Surrogate-model predictions

polar orthorhombic HfO2 (Pca21), single Re atom replacing Hf with substitutional Y on the Hf site as its nearest neighbour / ML-predicted HSE06 (remark: shallow levels aren't counted) / distance of the -1/-2 level below the conduction band: 1.3 eV